Task: estimate the ML-r2SCAN on a learned potential's paths result for Li interstitial migration in LiPdGaCo (P4/nmm, #129) (path: the easiest).
Answer: migration energy ΔE_m 0.14 eV

Task: estimate the ML-HSE06 hybrid DFT result for As31Si6Te63 glass (remark: a learned potential made the glass).
Answer: predicted band gap excluding tail states 1.37 eV

Task: estimate the ML-r2SCAN with HSE06's shift result for glassy Sb12Mg88 (remark: a learned potential made the glass; this method failed a lab check).
Answer: predicted Tauc-plot optical bandgap 1.98 eV

Task: estimate the ML-r2SCAN meta-GGA result for Li2InGa3Si4As10 (I-4, #82).
Answer: formation enthalpy -0.33 eV/atom

Task: estimate the ML-r2SCAN+rVV10 result for 56Al2O3-16.4B2O3-27.6ZrO2 glass (mol%) (remark: a learned potential made the glass).
Answer: Young's modulus of elasticity 135 GPa

Q: What does ML-r2SCAN+rVV10 give for In2Se3(10-10) covered by CaF2(111), lattice match 2 (remark: this method failed a lab check)?
A: The ideal work of separation is 0.30 J/m².

Task: estimate the ML-r2SCAN meta-GGA result for InAl4Sb5 (P-1, #2).
Answer: optical dielectric constant calculated with r2SCAN 10.9

Q: What does ML-r2SCAN meta-GGA give for the (0001) surface of K15Sr10Fe3Rh2 (R-3m)?
A: The surface energy per unit area is 0.14 J/m².